# Values estimated by a neural network for materials that may not exist

When GaN(10-10) covered by YIn is calculated with ML-r2SCAN with HSE06 band edges (remark: this method failed a lab check), the n-SBH is 0.95 eV.
When O-terminated diamond(110) covered by Hf2Au is calculated with ML-r2SCAN with HSE06 band edges (remark: this method failed a lab check), the n-SBH is 3.08 eV.
When ZnSe(110) covered by HfMo2 is calculated with ML-r2SCAN with HSE06 band edges (remark: this method failed a lab check), the n-SBH is 0.58 eV.
When RhGa on GaN(10-10) is calculated with ML-r2SCAN with HSE06 band edges (remark: this method failed a lab check), the n-SBH is 1.16 eV.
When Hf5Ga3 on AlN(0001) is calculated with ML-r2SCAN with HSE06 band edges (remark: this method failed a lab check), the n-SBH is 2.21 eV.
When GaAs(001) covered by Nb3Sn is calculated with ML-r2SCAN with HSE06 band edges (remark: this method failed a lab check), the n-SBH is 0.63 eV.
When ZnO(000-1) covered by Er3Si5 is calculated with ML-r2SCAN with HSE06 band edges (remark: this method failed a lab check; 4f levels left out), the n-SBH is -0.26 eV.
We ran ML-r2SCAN with HSE06 band edges on diamond(001) covered by Cu2As (remark: this method failed a lab check) and found that its n-SBH is 4.45 eV.